{"compound": "Si2Pt15Rh6O", "space_group": "I-4m2", "method": "ML-DFT-r2SCAN", "bulk modulus K [GPa]": 257}
{"compound": "Ni5MoB12", "space_group": "P6/mmm", "system": "(10-16) surface", "method": "ML-DFT-r2SCAN", "workfunction [eV]": 5.05}
{"compound": "Lu9Al18CuO41", "space_group": "Cm", "system": "lutetium diffusion via vacancies, ion charge: 3, path: the easiest", "method": "ML-HSE06 on a learned potential's paths", "barrier height for migration [eV]": 2.60}
{"compound": "CuZn(110) on Ni2B(101) (CuAl2 structure)", "method": "ML-r²SCAN+rVV10", "remark": "this method failed a lab check", "reversible work per unit area to separate the interface into two free surfaces [J m-2]": 3.60}
{"compound": "Dy2TiN3", "space_group": "C2/c", "system": "(0 1 0)-oriented surface", "method": "ML-RPBE", "DFT-RPBE adsorption energy E_ads of N [eV]": 0.25}
{"compound": "HfAl4Cu6O13", "space_group": "Immm", "method": "ML-DFT-r2SCAN", "estimated E_g [eV]": 0.00}
{"compound": "Sr0.5Ca0.5SnO3/SrZr0.75Hf0.25O3 on PrScO3(001)", "method": "an ML model of a dielectric-dependent hybrid + SOC", "remark": "this method failed a lab check", "valence band lineup (first layer measured from the second layer) [eV]": -0.18}
{"compound": "ThGeO4 (thorium germanate)", "space_group": "P1", "method": "ML-DFT-r2SCAN", "bulk modulus K [GPa]": 147}